## orthorhombic AlSi6S8 [No. 63]
ML-DFT (r2SCAN) results
plasma frequency ω_p: 1.75 eV

## hexagonal Hf3Sn3C5 [No. 194], Sn and Hf on each other's sites, charge: 0
ML-DFT (r2SCAN) results
close anti-site pair energy: 3.91 eV

## Ta3MnAg15S15 [I-4m2]
ML-r2SCAN+rVV10 results
formation energy: -0.42 eV/atom

## amorphous SiO2/HfO2 with an oxide layer of 50% Be and 50% Sr
ML-DFT (r2SCAN) results
remark: a learned potential made the glass; this method failed a lab check; the HfO2 is largely crystalline
ΔVt: -0.661 V

## monoclinic RbTlGa2S4 (001) [No. 15]
ML-DFT (r2SCAN) results
ionisation energy: 5.28 eV

## NaNi2TeO6 [C2]
ML-DFT (r2SCAN) results
effective mass of a hole (m*_h): 7.3 m₀

## monoclinic TiV5 [No. 12]
ML-DFT (r2SCAN) results
plasma frequency ω_p: 3.47 eV

## tetragonal Ti2MoP2 [No. 127]
ML-DFT (r2SCAN) results
estimated bandgap energy: 0.00 eV

## orthorhombic Hf2CoB2 [No. 65]
ML-DFT (r2SCAN) results
shear modulus of elasticity: 153 GPa

## P-3m1 SiTe2(0001) on R-3m RbErO2(0001)
ML-r2SCAN+rVV10 results
remark: this method failed a lab check
W_sep: 0.42 J m⁻²

## Re (0001) on a CaZrO3 (001) (orthorhombic perovskite structure) substrate
ML-r2SCAN+rVV10 with HSE06 band edges results
n-SBH: 1.64 eV

## amorphous aluminum silicon hafnium oxide (Al0.49Si0.29Hf0.22O1.755)
ML-r2SCAN with HSE06's shift results
remark: a learned potential made the glass; this method failed a lab check
estimated optical gap E_opt from Tauc extrapolation: 6.07 eV